Source of all values: a machine-learned model estimating the named method's output, not calculations or measurements. Some random noise has been added.

When the 1NN complex of S on the Ge sublattice with Na at a site normally held by Si in SiGe (F-43m) is treated with estimated HSE06, the binding energy (separated minus paired, all defects neutral) is about 3.38 eV.
The estimated HSE06 value of the binding energy (drop in energy from two distant neutral defects to one neutral pair) for a single Ge vacancy and Zn occupying one Si site in adjacent positions in the SiGe, ordered as zinc blende (the real alloy is random) lattice is about 0.9 eV.
Turning to the vacancy-centred Ge3V cluster in silicon, the estimated HSE06 total binding energy (energy released on assembling the neutral cluster from isolated neutral defects) amounts to 1.3 eV.
Going by estimated HSE06, the total binding energy (energy released on assembling the neutral cluster from isolated neutral defects) for a single CAs2V defect in silicon should be 4.0 eV.
Next is the first-neighbour pair formed by a single Na interstitial and one Zr atom in an interstitial position in Ge (remark: all defects neutral), where estimated HSE06 puts the defect-pair binding energy at about 0.79 eV.
With the estimated HSE06 functional, the neutral binding energy (referenced to the two isolated neutral defects, positive if pairing is favoured) for the F_i defect directly beside Ga occupying one Ge site in SiGe works out to 1.05 eV.
With exchange and correlation described by estimated HSE06, the pairwise binding energy for an interstitial vanadium atom immediately neighbouring the Hf_i defect in germanium (remark: all defects neutral) is 1.8 eV.
With the estimated HSE06 functional, the pairwise binding energy for an extra Fe atom between lattice sites and interstitial Fe in adjacent positions in the silicon lattice (remark: all defects neutral) works out to about 0.91 eV.
Checked the estimated HSE06 defect-defect binding energy for Hf at an interstitial site and Bi substituting for Ge in adjacent positions in the SiGe, ordered as zinc blende (the real alloy is random) lattice (remark: all defects neutral) and got 0.3 eV.
For the neutral binding energy (referenced to the two isolated neutral defects, positive if pairing is favoured) for a defect pair in SiGe, ordered as zinc blende (the real alloy is random) with an extra Cr atom between lattice sites next to the Ru_Ge substitutional defect, the estimated HSE06 value is about 1.78 eV.
We consider a single Cu atom replacing Ge immediately neighbouring F on the Ge sublattice in SiGe, ordered as zinc blende (the real alloy is random), for which the estimated HSE06 binding energy (drop in energy from two distant neutral defects to one neutral pair) is 1.5 eV.
As for a single Li interstitial next to an interstitial Zn atom in SiGe, ordered as zinc blende (the real alloy is random) (remark: all defects neutral), the pairwise binding energy with estimated HSE06 comes out at 1.25 eV.
The value we adopt for the estimated HSE06 binding energy of the 1NN complex of the C_Ge substitutional defect with the Hf-on-Ge substitution in SiGe, ordered as zinc blende (the real alloy is random) (remark: all defects neutral) is about 0.6 eV.
As for a defect pair in SiGe (F-43m) with Cr occupying one Si site next to the Mn_i defect (remark: all defects neutral), the binding energy with estimated HSE06 comes out at 2.5 eV.
At the estimated HSE06 level, the pair binding strength (energy by which the neutral pair lies below its separate neutral constituents) for Na occupying one Si site with Fe at an interstitial site as its nearest neighbour in SiGe (F-43m) is 2.5 eV.
For a vacant site bordered by one As in substitutional positions in Si (Fd-3m) after capturing a single W interstitial (remark: all defects neutral), we find the estimated HSE06 stepwise interstitial binding energy to be about 3.0 eV.
The table lists the estimated HSE06 binding energy (energy released when two neutral defects form a neutral pair) for a single vanadium interstitial adjacent to the Ru_Si substitutional defect in Si (Fd-3m) as 1.7 eV.
